Estimated by a model fitted to DFT

[estimated HSE06] zinc-blende GaAs, Ta_Ga-Na_i pair: E_B (neutral) = 0.22 eV
[ML-estimated HSE06] α-Al2O3, B_Al-Fe_Al complex: energy lowering upon pairing, B_Al(-2) + Fe_Al(-1) → B_Al–Fe_Al(-3) = 0.31 eV
[surrogate HSE06] monoclinic ZrO2, Y_Zr-Cu_i pair: neutral-state association energy = 4.57 eV
[ML-estimated HSE06] cubic diamond (C), Cu at an interstitial site with an extra Ni atom between lattice sites as its nearest neighbour: binding energy of the 0 complex = 1.57 eV
[estimated HSE06] zinc-blende SiGe, complex of In substituting for Si and a N atom at an interstitial site, an ordered alloy: binding energy (positive if they attract) (Fermi level at the valence band's top) = 0.57 eV
[estimated HSE06] 4H-SiC, Ge substituting for C in the first coordination shell of Sc on the Si sublattice: charge-conserving binding energy for Ge_C(0) + Sc_Si(-1) → Ge_C–Sc_Si(-1) = -0.27 eV
[surrogate HSE06] w-AlN, nearest-neighbor pair of an extra, interstitial nickel atom and oxygen on the nitrogen site: stabilization energy of the pair in O_N(+1) + Ni_i(+2) → O_N–Ni_i(+3) = -1.62 eV
[surrogate HSE06] wurtzite GaN (space group P63mc), complex of Sn replacing a Ga atom and Sr substituting for Ga: fixed-charge binding energy for Sn_Ga(+1) + Sr_Ga(-1) → Sn_Ga–Sr_Ga(0) = 0.4 eV